{"formula": "triclinic C16H17NO6", "sg": "P-1, triclinic", "xc": "ML-r²SCAN+rVV10", "estimated least direct gap [eV]": 2.6}
{"formula": "RbZnSb", "sg": "P-6m2", "xc": "ML-r²SCAN+rVV10", "estimated least direct gap [eV]": 0.8}
{"formula": "NbAsO5", "sg": "C2", "xc": "ML-HSE06", "estimated least direct gap [eV]": 4.6}
{"formula": "orthorhombic K3VO4 (tripotassium vanadate)", "sg": "Pnma, orthorhombic", "xc": "ML-r2SCAN", "estimated least direct gap [eV]": 4.4}
{"formula": "Ga4SnSb2Te", "sg": "I-42m", "xc": "ML-HSE06+D3", "estimated least direct gap [eV]": 0.8}
{"formula": "orthorhombic K8Sb2Se", "sg": "Immm, orthorhombic", "xc": "ML-r²SCAN+rVV10", "estimated least direct gap [eV]": 1.0}
{"formula": "tetragonal Bi2GeSe5", "sg": "I4cm, tetragonal", "xc": "ML-r²SCAN+rVV10", "estimated least direct gap [eV]": 1.0}
{"formula": "orthorhombic GaO6Y3", "sg": "Cmc2_1, orthorhombic", "xc": "ML-r²SCAN0", "estimated least direct gap [eV]": 6.6}
{"formula": "trigonal Ni2V2O7 (nickel pyrovanadate)", "sg": "P-3, trigonal", "xc": "ML-HSE06", "estimated least direct gap [eV]": 3.6}
{"formula": "trigonal AlCaH24Ir2ReY4", "sg": "P3m1, trigonal", "xc": "ML-HSE06", "estimated least direct gap [eV]": 2.9}
{"formula": "cubic Cl6EuLiRb2", "sg": "Fm-3m, cubic", "xc": "ML-HSE06", "estimated least direct gap [eV]": 2.4}
{"formula": "triclinic Cr2MnO24Sb6Ti3", "sg": "P1, triclinic", "xc": "ML-HSE06", "estimated least direct gap [eV]": 2.2}
{"formula": "rhombohedral Bi2Cs5Li", "sg": "R-3m, rhombohedral", "xc": "ML-HSE06", "estimated least direct gap [eV]": 0.9}
{"formula": "tetragonal B2BeP4Si", "sg": "I-4, tetragonal", "xc": "ML-HSE06", "estimated least direct gap [eV]": 1.7}
{"formula": "monoclinic In2MgO6Si", "sg": "P2_1/c, monoclinic", "xc": "ML-r2SCAN", "estimated least direct gap [eV]": 3.0}
{"formula": "tetragonal CdSnAs2 (cadmium tin arsenide)", "sg": "I-42d, tetragonal", "xc": "ML-r²SCANh", "estimated least direct gap [eV]": 0.4}
{"formula": "triclinic BPSe5Te2V", "sg": "P-1, triclinic", "xc": "ML-r2SCAN", "estimated least direct gap [eV]": 0.7}
{"formula": "KP4N7", "sg": "Pnma", "xc": "ML-r2SCAN", "estimated least direct gap [eV]": 4.5}
{"formula": "hexagonal RbMnCl3 (rubidium manganese trichloride)", "sg": "P6_3/mmc, hexagonal", "xc": "ML-HSE06", "estimated least direct gap [eV]": 5.4}
{"formula": "triclinic CuGdO3", "sg": "P-1, triclinic", "xc": "ML-HSE06", "estimated least direct gap [eV]": 2.2}
{"formula": "monoclinic Cl5MgTl2", "sg": "Cm, monoclinic", "xc": "ML-r²SCAN+U+rVV10", "estimated least direct gap [eV]": 2.2}
{"formula": "Ca6As3P", "sg": "P21/c", "xc": "ML-r²SCAN+rVV10", "estimated least direct gap [eV]": 1.5}
{"formula": "triclinic Ca2C8O8N12H20ICl3", "sg": "P1, triclinic", "xc": "ML-HSE06+D3", "estimated least direct gap [eV]": 5.3}
{"formula": "PtIn2SiO6", "sg": "R3", "xc": "ML-r²SCAN+U", "estimated least direct gap [eV]": 1.6}
{"formula": "tetragonal BiF8K2", "sg": "I4/mmm, tetragonal", "xc": "ML-r²SCAN+U", "estimated least direct gap [eV]": 2.3}
{"formula": "rhombohedral CaO6TeW2", "sg": "R3, rhombohedral", "xc": "ML-HSE06", "estimated least direct gap [eV]": 2.0}
{"formula": "Ca9EuCr2I2N10", "sg": "Pc", "xc": "ML-HSE06", "estimated least direct gap [eV]": 1.4}
{"formula": "orthorhombic Cl3GeNa", "sg": "Imma, orthorhombic", "xc": "ML-HSE06", "estimated least direct gap [eV]": 3.1}
{"formula": "monoclinic O6TeTi2Tl2", "sg": "C2/m, monoclinic", "xc": "ML-r²SCAN+U", "estimated least direct gap [eV]": 2.0}
{"formula": "monoclinic O6SnZr2", "sg": "C2/c, monoclinic", "xc": "ML-HSE06", "estimated least direct gap [eV]": 5.0}
{"formula": "tetragonal AsGeHg4NaO9Si", "sg": "I-4, tetragonal", "xc": "ML-HSE06", "estimated least direct gap [eV]": 2.9}
{"formula": "AlTlFe2Co4O12", "sg": "P1", "xc": "ML-r²SCAN+U", "estimated least direct gap [eV]": 1.6}